Calculated results with some random noise added

Calculations on the nearest-neighbour pair of the As_Si substitutional defect and the V_Si defect in α-quartz SiO2 with approximate HSE06 (remark: As_Si–v_Si(+1) may not be converged) yield a binding energy (positive if they attract) (As_Si(+1) + v_Si(0) → As_Si–v_Si(+1)) of 1.1 eV. Calculations on a single H interstitial paired with W substituting for Hf at nearest-neighbour distance in Hf0.5Zr0.5O2 in hafnia's polar orthorhombic form, with Hf and Zr in alternate (001) planes with approximate HSE06 yield a CBM-referenced depth of ε(+3/+2) of 3.05 eV. With approximate HSE06, we obtain for substitutional fluorine on the oxygen sublattice paired with lithium replacing a zinc atom in B4 ZnO (remark: Li_Zn probably holds its hole too weakly here) a binding energy (positive if they attract) (Fermi level at mid-gap) of 0.93 eV. With approximate HSE06, we obtain for the Cl_Se-Cl_Se pair in sphalerite ZnSe a reaction energy gain for Cl_Se(+1) + Cl_Se(+1) → Cl_Se–Cl_Se(+2) of -0.1 eV. Calculations on diffusing Pt interstitials carrying total charge 0 in zinc-blende InP with approximate r2SCAN yield a migration barrier (in all three dimensions) of 0.96 eV. With approximate HSE06, we obtain for a single In atom replacing Ga paired with Zn substituting for Ga at nearest-neighbour distance in hexagonal GaN a Fermi-level-dependent binding energy at mid-gap of -0.03 eV. With approximate HSE06, we obtain for N substituting for O and the Al-on-La substitution on neighbouring sites in A-type La2O3 a thermodynamic +2/-1 level above the valence band of 1.76 eV. With approximate HSE06, we obtain for an oxygen interstitial beside aluminum at a gallium site in β-Ga2O3 (remark: the host may rearrange around Al_Ga–O_i(+2)) a fixed-charge binding energy for Al_Ga(0) + O_i(+1) + h⁺ → Al_Ga–O_i(+2) of 0.4 eV. With approximate HSE06, we obtain for the +5 state of As_i in TiO2 [I41/amd] (anatase) an activation energy for migration (in all three dimensions) of 1.83 eV. With approximate HSE06, we obtain for the Sc_Zr substitutional defect as a nearest neighbour of substitutional Sc on the Zr site in monoclinic ZrO2 [P21/c] an energy gain upon Sc_Zr(-1) + Sc_Zr(-1) → Sc_Zr–Sc_Zr(-2) of 0.18 eV. With approximate HSE06, we obtain for a complex of a single Mg atom replacing Si and O substituting for C at nearest-neighbour separation in 4H-SiC a binding energy (positive if they attract) (Mg_Si(-2) + O_C(+2) → Mg_Si–O_C(0)) of 3.63 eV. Calculations on one Ti atom in place of a host Al atom with Si substituting for Al as its nearest neighbour in α-Al2O3 with approximate HSE06 yield a -1/-2 level below the conduction band minimum of 0.46 eV. With approximate r2SCAN, we obtain for the +1 state of Fe_int in BN [P63/mmc] (hexagonal, unpaired electrons: 3) a migration energy (within the (0 0 1) plane) of 0 eV. With approximate HSE06, we obtain for carbon on the silicon site paired with phosphorus substituting for silicon in silicon a binding energy for E_F pinned at the conduction band's bottom of 0.11 eV. Calculations on the Ga-on-Al substitution and one N atom in an interstitial position on neighbouring sites in wurtzite AlN [P63mc] with approximate HSE06 yield a binding energy evaluated at the conduction band's bottom of 0.35 eV. Calculations on Sc substituting Hf and migrating via a Hf vacancy with charge -5 in polar orthorhombic HfO2 with approximate r2SCAN (remark: The guest and the vacancy have formal charges of one sign, so they may repel, and be kept together only by the definition; The r2SCAN search in 96 sites also met a path whose top is at only about 2.2 eV) yield a migration enthalpy (along [0 0 1]) of 3.16 eV.